ML estimates for possibly hypothetical materials

Within an ML model of a dielectric-dependent hybrid+SOC, the interface of β-Al0.25In0.5Ga1.25O3 with β-Al1.25In0.25Ga0.5O3 on a (010) β-Al0.25Ga1.75O3 substrate (remark: this method failed a lab check) is found to have an electron barrier from the first layer into the second of 1.09 eV.